Values estimated by a neural network for known or invented materials (not simulated directly).

ML-r²SCAN+rVV10 with HSE06 band edges gives a Cu-on-Cd substitution in cubic CdSe in F-43m (remark: further charges may be stable) a transition level above valence band (+1/0) of 0.1 eV.
ML-r²SCAN+rVV10 predicts that the (10-12) surface plane of trigonal Ca<sub>5</sub>Ge<sub>9</sub>Sr<sub>10</sub> in P-3m1 has a work function of 2.7 eV.
ML-hybrid DFT (HSE06) predicts that the (101) surface plane of tetragonal FSSc in P4/nmm (from the bulk band edges) has an ionization energy of 7.1 eV.
ML-DFT (r2SCAN) gives the (30-31) surface plane of hexagonal Ni<sub>2</sub>YZn<sub>3</sub> in P6/mmm a work function of 3.9 eV.
ML-r²SCAN and r²SCAN+rVV10 gives monoclinic AsS<sub>2</sub>SbSe in P2<sub>1</sub>/c an electronic permittivity of 8.
ML-r²SCAN+rVV10 with HSE06 band edges gives Ca(111)/andalusite-type Al<sub>2</sub>SiO<sub>5</sub>(101) an electron barrier of 1.7 eV.
ML-DFT (r2SCAN) gives trigonal MnO<sub>6</sub>SrTe in P312 an electron effective mass of 6 electron masses.
ML-r²SCAN+rVV10 predicts that amorphous (HfO<sub>2</sub>)<sub>0.59</sub>(ZnO)<sub>0.31</sub>(BaO)<sub>0.1</sub> (remark: a learned potential made the glass) has a formation energy of -3.2 eV/atom.
ML-DFT (r2SCAN) predicts that trigonal AtKO<sub>6</sub>Pt in P312 has an estimated band gap of 1.1 eV.
ML-DFT (r2SCAN) gives the (0001) surface plane of hexagonal FeNi<sub>3</sub>Pd<sub>2</sub> in P6<sub>3</sub>/mmc a work function of 4.7 eV.
ML-hybrid DFT (HSE06) predicts that the (01-15) surface of Ga3RhO6 in R3 (from the bulk band edges) has an ionization energy of 7.7 eV.
ML-hybrid DFT (HSE06) predicts that orthorhombic FKSZn in Cmcm has an estimated band gap of 3.8 eV.